Calculated results with some random noise added

Formula, Symmetry, Case, Theory, Remark, Result
sapphire (Al2O3), -, nearest-neighbor pair of zirconium at an aluminum site and a N_O substitution, approximate HSE06, -, -1/-2 ionization level above the VBM 7.74 eV
monoclinic ZrO2, P21/c, niobium replacing a zirconium atom paired with a hydrogen atom at an interstitial site, approximate HSE06, -, transition level above valence band (-1/-2) 5.09 eV
zinc-blende InP, F-43m, Sn on the In sublattice with the H_i defect as its nearest neighbour, approximate HSE06, -, binding energy with the Fermi level at mid-gap -0.22 eV
polar orthorhombic HfO2, -, F(O) diffusing via V(O) with charge +1, approximate r2SCAN, "At the highest saddle the closed shell isn't the lowest electronic state; If the spin changes on the way, to 2 unpaired electrons, the barrier in r2SCAN could be as low as 2.42 eV; If the spin changes on the way, to 2 unpaired electrons, the barrier in HSE06 could be as low as 2.57 eV; In r2SCAN, in the smaller cell, this record's own spin lies at only 1.73 eV at the highest saddle of the path with 2 unpaired electrons", energy barrier for diffusion (excluding formation) (along [0 0 1]) 2.65 eV
zinc-blende GaP, F-43m, Ga vacancy, approximate HSE06, v_Ga can rearrange into a lower defect, 0/-1 thermodynamic level (from VBM) 0.55 eV
α-Ge, -, nearest-neighbour pair of the Al-on-Ge substitution and S on the Ge sublattice, approximate HSE06, -, binding energy of the neutral pair 1.15 eV
α-quartz SiO2, -, interstitial K atom directly beside Hf occupying one Si site, approximate HSE06, -, equilibrium binding energy at the valence band's top 0.5 eV
rutile SnO2, P42/mnm, Al substituting for Sn paired with an In atom occupying a Sn site, approximate HSE06, -, transition level above valence band (0/-1) 0.5 eV